Ba2Mg5Be3O10 (No. 123), niobium on the beryllium site | ML-DD-RSH-CAM (remark: further charges may be stable) | E(+/0) - E_VBM 5.4 eV
AgCuCdSiS4 (No. 82), bismuth on the copper site | ML-r2SCAN with HSE06 band edges (remark: further charges may be stable) | E(+/0) - E_VBM 1.5 eV